Estimated by a model fitted to DFT

monoclinic HfO2, interstitial Be next to interstitial H by estimated HSE06 -> binding energy when E_F lies at the conduction band's bottom 0.03 eV
alpha-quartz GeO2 (P3121), As on the O sublattice immediately neighbouring the Nb_Ge substitutional defect by surrogate HSE06 -> fixed-charge binding energy for As_O(-1) + Nb_Ge(+1) → As_O–Nb_Ge(0) 1.54 eV
InP (F-43m), vacancy-mediated C diffusion, zinc-blende, on P's site, paired with a vacancy of P, charge -2 by ML-r2SCAN -> energy barrier for diffusion (excluding formation) 2.16 eV
diamond-cubic Ge (Fd-3m), P_Ge substitution paired with interstitial Fe by ML-predicted HSE06 -> complex binding energy with E_F at the conduction band's bottom 0.06 eV
monoclinic ZrO2 (P21/c), Ag at a site normally held by Zr and the Ge_Zr substitutional defect side by side by estimated HSE06 (remark: shallow levels aren't counted) -> thermodynamic 0/-1 level above the valence band 0.92 eV
wurtzite AlN (P63mc), Ca_Al-N_i complex by estimated HSE06 -> energy gain upon Ca_Al(-1) + N_i(-3) → Ca_Al–N_i(-4) -0.8 eV
HfSiO4 (I41/amd), first-neighbour pair formed by one Ga atom in place of a host Hf atom and a single La atom replacing Hf by estimated HSE06 (remark: shallow levels aren't counted) -> ε(-1/-2) above the valence band maximum 1.22 eV
zinc-blende AlAs, Sc replacing an Al atom next to interstitial As by ML-estimated HSE06 (remark: shallow levels aren't counted) -> (0/-1) level measured from the valence band maximum 1.12 eV